compound, method, remark, result
In0.1875Ga0.8125As0.3125Sb0.6875–AlSb heterointerface on a (001) GaSb substrate, ML-HSE06+SOC, this method failed a lab check, band offset VBM(In0.1875Ga0.8125As0.3125Sb0.6875) − VBM(AlSb) 0.35 eV
AlAs0.0625P0.9375–Al0.5Ga0.5P heterointerface on a (001) In0.125Ga0.875As substrate, ML-HSE06+SOC, this method failed a lab check, band offset VBM(AlAs0.0625P0.9375) − VBM(Al0.5Ga0.5P) -0.27 eV
ZnSe0.625Te0.375–Cd0.5625Mg0.4375S heterointerface on a (001) Si substrate, ML-HSE06+SOC, this method failed a lab check, band offset VBM(ZnSe0.625Te0.375) − VBM(Cd0.5625Mg0.4375S) 1.62 eV
In0.25Ga0.75As/Al0.625Ga0.375As0.8125Sb0.1875 on InP(001), ML-HSE06+SOC, this method failed a lab check, band offset VBM(In0.25Ga0.75As) − VBM(Al0.625Ga0.375As0.8125Sb0.1875) 0.13 eV
Si0.75Ge0.25–Si0.78125Ge0.1875Sn0.03125 heterointerface on a (001) Si0.6875Ge0.3125 substrate, ML-HSE06+SOC, this method failed a lab check, band offset VBM(Si0.75Ge0.25) − VBM(Si0.78125Ge0.1875Sn0.03125) -0.03 eV
GaAs0.3125Sb0.6875–Al0.6875Ga0.3125As0.4375Sb0.5625 heterointerface on a (001) InP substrate, ML-HSE06+SOC, this method failed a lab check, band offset VBM(GaAs0.3125Sb0.6875) − VBM(Al0.6875Ga0.3125As0.4375Sb0.5625) 0.44 eV
In0.375Al0.4375Ga0.1875As–In0.25Al0.6875Ga0.0625As heterointerface on a (001) Zn0.625Cd0.375Se substrate, ML-HSE06+SOC, this method failed a lab check, band offset VBM(In0.375Al0.4375Ga0.1875As) − VBM(In0.25Al0.6875Ga0.0625As) 0.12 eV
AlAs0.125Sb0.875–In0.5Al0.5As0.5P0.5 heterointerface on a (001) InP substrate, ML-HSE06+SOC, this method failed a lab check, band offset VBM(AlAs0.125Sb0.875) − VBM(In0.5Al0.5As0.5P0.5) 0.77 eV
Al0.6875Ga0.3125N/In0.125Al0.875N on GaN(0001), ML-HSE06+SOC, this method failed a lab check, band offset VBM(Al0.6875Ga0.3125N) − VBM(In0.125Al0.875N) 0.04 eV
In0.3125Ga0.6875As0.1875Sb0.8125/In0.0625Al0.9375As on In0.25Al0.75As(001), ML-HSE06+SOC, this method failed a lab check, band offset VBM(In0.3125Ga0.6875As0.1875Sb0.8125) − VBM(In0.0625Al0.9375As) 1.46 eV
GaAs–Al0.5Ga0.5P heterointerface on a (001) InP substrate, ML-HSE06+SOC, this method failed a lab check, band offset VBM(GaAs) − VBM(Al0.5Ga0.5P) 0.50 eV
In0.875Al0.125As0.25P0.75–AlSb heterointerface on a (110) In0.9375Ga0.0625Sb substrate, ML-HSE06+SOC, this method failed a lab check, band offset VBM(In0.875Al0.125As0.25P0.75) − VBM(AlSb) -0.19 eV